Re6ZrNa3K3O26 (space group C2/m) was studied in ML-DFT-HSE06, where its estimated E_gap equals 5.19 eV.
A neutral scandium vacancy (V(Sc)) in In3CoSc3Si2 (space group P-62m) (μ_Sc at the Sc-rich limit) was studied in ML-DFT-r2SCAN, where its defect formation enthalpy ΔHf equals 2.68 eV.
Within ML-DFT-HSE06, Cu2CaS4 (space group P-1) is found to have a formation energy of -0.76 eV atom⁻¹.
Within ML-r2SCAN+rVV10, the (0001) surface of Ca3In2Se4 (space group P-3m1) is found to have a surface energy per unit area of 0.26 J m⁻².
the Zr3Ca3Ba3Ge5(10-1) surface (space group P1) was studied in ML-DFT-r2SCAN, where its work function φ equals 2.37 eV.
HgSnAlCsSe5 (space group P21/c) was studied in ML-DFT-r2SCAN, where its effective mass (holes) equals 2.01 m0.
ZnRh3La3 (space group Cmcm) was studied in ML-DFT-r2SCAN (remark: without LO-TO splitting), where its top zone-centre optical mode equals 185 cm-1.
Within ML-r2SCAN+rVV10, the (001) surface of ZrTeSeS (space group P21/m) is found to have a work function φ of 5.04 eV.
the Ti2GePb3(100) surface (space group C2221) was studied in ML-DFT-r2SCAN, where its work function φ equals 4.07 eV.
Within ML-r2SCAN+rVV10, a dysprosium dihydride (110) [Fm-3m]/dysprosium oxide (110) [Ia-3] junction (remark: this method failed a lab check) is found to have a work of separation W_sep of 2.06 J m⁻².
amorphous SiTaON (22.4 at.% Si, 11.5 at.% Ta, 50.9 at.% O and 15.2 at.% N) was studied in ML-DFT-r2SCAN (remark: a learned potential made the glass), where its E_form equals -2.40 eV atom⁻¹.
Within ML-HSE06 + SOC, the In0.1875Ga0.8125As0.3125Sb0.6875/Hg0.375Cd0.625S0.625Se0.0625Te0.3125 interface grown on GaSb(001) (remark: this method failed a lab check) is found to have a conduction-band edge of Hg0.375Cd0.625S0.625Se0.0625Te0.3125 above that of In0.1875Ga0.8125As0.3125Sb0.6875 of -0.40 eV.
Within ML-r2SCAN+rVV10, Cd4Ti2PoTe7 (space group I-4) is found to have an effective mass of electrons of 2.02 m0.
Within ML-DFT-r2SCAN, amorphous SiYON (28.9 at.% Si, 12.4 at.% Y, 23.5 at.% O and 35.2 at.% N) (remark: a learned potential made the glass) is found to have a static relative permittivity εr of 11.6.
Within ML-DFT-r2SCAN, a dilute Ge impurity in tin (space group Fd-3m) is found to have an impurity solution energy relative to its pure element of 0.32 eV.
Within ML-r2SCAN+U, a neutral strontium vacancy (V(Sr)) in Mn2YSrO5 (space group P4/nmm) (μ_Sr at the Sr-rich limit) is found to have a defect formation enthalpy ΔHf of 5.11 eV.